Surrogate-model predictions

formula; space group; system; theory; remark; result
wurtzite GaN; -; nearest-neighbor pair of a Ga interstitial and Y at a Ga site; ML-estimated HSE06; -; binding energy (positive if they attract) (Fermi level at mid-gap) 1 eV
GeO2; P3121; H migration by the interstitial mechanism, α-quartz, charge -1; ML-predicted r2SCAN; -; activation energy for migration 0.6 eV
diamond cubic Si; Fd-3m; gold substituting for silicon paired with substitutional platinum on the silicon sublattice; estimated HSE06; -; binding energy (positive if they attract) (Au_Si(0) + Pt_Si(+1) → Au_Si–Pt_Si(+1)) 1.4 eV
SiC; P63mc; Zn substituting C and migrating via a C vacancy carrying total charge 0, 4H; ML-HSE06; -; migration barrier 4.83 eV
BAs; F-43m; Nb_B-V_B pair in the +1 charge state, zinc-blende; ML-predicted r2SCAN; -; migration barrier 3.88 eV
bulk hexagonal BN; -; cadmium in place of one boron atom next to an iron atom occupying a boron site; surrogate HSE06; shallow levels aren't counted; +1/0 thermodynamic level (from VBM) 0.67 eV
rock-salt MgO; -; substitutional Te on the O site as a nearest neighbour of Hf occupying one Mg site; estimated HSE06; shallow levels aren't counted; +4/+3 thermodynamic level (from VBM) 0.64 eV
HfO2; Pca21; interstitial chromium diffusion, polar orthorhombic, charge +2; surrogate r2SCAN; -; migration enthalpy 2.66 eV